compound & symmetry & system & method & remark & result \\
\hline
FeAs & Pnma & - & ML-r2SCAN, quasi-harmonic to first order & - & mean linear thermal expansion at 300 K by r2SCAN 12.3 10⁻⁶/K \\
barium molybdenum oxide BaMoO$_{4}$ & I4$_{1}$/a & Ba diffusion via vacancies, ion charge: 2, path: the easiest & ML-r2SCAN on a learned potential's paths & - & migration barrier 1.62 eV \\
In$_{2}$CF$_{2}$ & P$\bar{3}$m1 & (0001) slab & ML-r2SCAN+rVV10 & - & surface energy 0.25 J/m² \\
amorphous SiO$_{2}$/HfO$_{2}$ gate stack with 75% La–25% V oxide dipole layer & - & - & ML-r²SCAN & a learned potential made the glass; this method failed a lab check; the HfO2 is largely crystalline & threshold shift -0.502 V \\